Values estimated by a neural network (not first-principles results).

Formula  Space group  Functional  Worst-axis ρ$_{0λ}$ [×10⁻¹⁶ Ω m²]
LiAl$_5$  Pmmm, No. 47  ML-r2SCAN meta-GGA  8.2